Estimated by a model fitted to DFT

ML-predicted r²SCAN+rVV10 run on Cmc21 Bi2SiO5(100) on I4/mmm Ba4Sb2O(001) finished: work per unit area to separate the interface into two free surfaces = 1.4 J m⁻²
ML-predicted r²SCAN+rVV10 run on monoclinic Nb2Se (100) on a tetragonal Hf2Ge (112) substrate finished: work per unit area to separate the interface into two free surfaces = 2.45 J m⁻²
ML-predicted r²SCAN+rVV10 run on cubic Y3Al5O12 (110) on a Nowotny–Juza LiZnN (110) substrate finished: work per unit area to separate the interface into two free surfaces = 2.27 J m⁻²
ML-predicted r²SCAN+rVV10 run on monoclinic NdS2 (100) on a SiC (100) [F-43m] substrate finished: work per unit area to separate the interface into two free surfaces = 2.22 J m⁻²
ML-predicted r²SCAN+rVV10 run on monoclinic Cu6Sn5 (001) on a tetragonal HfH2 (101) substrate finished: work per unit area to separate the interface into two free surfaces = 1.96 J m⁻²
ML-predicted r²SCAN+rVV10 run on P63/mmc Nb2AlC(0001) on Pm-3n Nb3Pt(100) finished: work per unit area to separate the interface into two free surfaces = 5.26 J m⁻²
ML-predicted r²SCAN+rVV10 run on cubic LuPd (111) on a trigonal PtSe2 (0001) substrate finished: work per unit area to separate the interface into two free surfaces = 2.26 J m⁻²
ML-predicted r²SCAN+rVV10 run on P63/mmc Ru(10-10) on Pm-3m Pd3Sn(100) finished: work per unit area to separate the interface into two free surfaces = 4.35 J m⁻²
ML-predicted r²SCAN+rVV10 run on C2/m NbSb2(10-1) on Im-3m K(100) finished: work per unit area to separate the interface into two free surfaces = 1.23 J m⁻²
ML-predicted r²SCAN+rVV10 run on cubic ThN (100) on a trigonal Pr2O3 (01-11) substrate (remark: this method failed a lab check: work of separation) finished: work per unit area to separate the interface into two free surfaces = 1.61 J m⁻²
ML-predicted r²SCAN+rVV10 run on body-centered cubic Li (110) on an A15 Nb3Te (111) substrate finished: work per unit area to separate the interface into two free surfaces = 1.86 J m⁻²
ML-predicted r²SCAN+rVV10 run on CoAl(110) on KBr(001) (rock salt structure) (remark: this method failed a lab check: a work of adhesion's change between two substrates) finished: reversible work per unit area to separate the interface into two free surfaces = 0.33 J m⁻²